Estimated by a model fitted to DFT

R-3m B13C2(0001) on Pm-3m ThTe(110)
functional: ML-predicted r2SCAN+rVV10
work of separation: 2.8 J/m²

P-62m CaAgAs(10-10) on P63/mmc LaSeF(10-12)
functional: ML-predicted r2SCAN+rVV10
work of separation: 1.18 J/m²